Machine-learning estimates, not calculations

Calculations on HfGe$_{2}$ (010) deposited on Bi$_{2}$Ti$_{4}$O$_{11}$ (100) with ML-predicted r2SCAN+rVV10 (remark: this method failed a lab check: work of separation) yield an interfacial work of separation of 0.89 J/m². With ML-predicted r2SCAN+rVV10, we obtain for PbTe (100) deposited on Ag$_{2}$SiO$_{3}$ (001) an interfacial work of separation of 1.11 J/m². With ML-predicted r2SCAN+rVV10, we obtain for CoSi$_{2}$ (111) deposited on AgAlTe$_{2}$ (101) (remark: this method failed a lab check: work of separation) an interfacial work of separation of 1.12 J/m². Calculations on Zr(0001) on VB(111) (CrB structure) with ML-predicted r2SCAN+rVV10 (remark: this method has passed no lab check, and failed one on pairs that react) yield an interfacial work of separation of 4.49 J/m².